# A fitted model's guesses for known or invented materials (not calculations)

Calculations on the PbSnO₃/Ba₀.₅Ca₀.₅Sn₀.₂₅Ge₀.₇₅O₃ heterojunction, coherently strained to (001)-oriented Ba₀.₅Pb₀.₅Zr₀.₅Ti₀.₅O₃ with an ML model of a dielectric-dependent hybrid with spin–orbit coupling (remark: this method failed a lab check) yield a band offset VBM(first layer) − VBM(second layer) of 0.61 eV.
With ML-r2SCAN+rVV10, we obtain for MnNbSb(210) surface [F-43m, no. 216] a surface energy γ of 1.87 J/m^2.
With ML-HSE06 with spin–orbit coupling, we obtain for the In₀.₄₃₇₅Al₀.₅₆₂₅As₀.₇₅P₀.₂₅/Si₀.₇₁₈₇₅Ge₀.₁₅₆₂₅Sn₀.₁₂₅ heterojunction, coherently strained to (110)-oriented Si₀.₇₅Ge₀.₂₅ (remark: this method failed a lab check) a band offset CBM(second layer) − CBM(first layer) of -0.18 eV.
Calculations on langasite-type BTGS with ML-HSE06 yield a predicted E_g of 5.67 eV.
With ML-r2SCAN, we obtain for RbSr3TaO6 [R-3c] a B_0 of 90 GPa.
Calculations on amorphous tellurium germanium oxide (Ge/(Te+Ge) = 0.37) with ML-r2SCAN+rVV10 (remark: a learned potential made the glass) yield a tensile modulus of 49.7 GPa.
With ML-r2SCAN with HSE06 band edges, we obtain for a Ge dopant on a Sb site in GaIr₂Nb₂Sb [I-42d, no. 122] (remark: further charges may be stable) a (0/-) thermodynamic transition level above the valence band edge of 0.00 eV.
With ML-r2SCAN+rVV10 with HSE06 band edges, we obtain for the CsICl₂(11-20)/trigonal SiO₂(10-11) interface, fit 3 a band offset VBM(film) − VBM(substrate) of 3.10 eV.